Estimates, from a fitted model

For each compound: ML-estimated Debye temperature θ_D [K]; ML-estimated atomic volume [Å³/atom]; ML-estimated formation enthalpy [eV/atom]; ML-estimated bulk modulus [gigapascals]
Sn2Pt3 235 18.6 -0.57 160
K$_3$P$_{14}$ 225 25 -0.28 14
Cu$_{4.275}$Co$_{1.425}$Mo$_{20.4}$Ge$_{3.9}$ 390 14.6 -0.04 240
Pd$_{0.29}$Rh$_{0.71}$ 437 14.0 0.01 240
Y$_2$Cu$_2$Sn 291 21 -0.52 80
HfZrMgC 359 17.8 -0.59 110
Cr$_{1.2}$Sc$_{0.01}$Te$_2$ (No. 147) 200 25 -0.38 43
manganese(I) chloride (No. 216) 219 22 -1.02 27
ZrY$_{1.93}$Dy$_{0.04}$ 244 29 -0.07 51
S$_2$O$_5$ 217 16.0 -1.18 9
BiNi2Er 221 17.6 -0.50 110
Sc0.6Ta0.4Co2 377 13.3 -0.33 180
Ni$_2$ZnSe$_2$ 247 16.7 -0.42 72
LaNi$_2$P$_{1.6}$Ge$_{0.4}$ 404 15.8 -0.97 120
Cr$_3$B 746 10.1 -0.27 250
ZrSi$_3$Ir 426 15.5 -0.78 170